ML estimates (not simulated directly)

ML-r2SCAN run on C49-TiSi2 on diamond(110) finished: specific interfacial energy = 3.4 J/m2
ML-r²SCAN+U run on BaY₂NiO₅ [Immm] (remark: without LO-TO splitting) finished: ω_max(Γ) = 743 cm^-1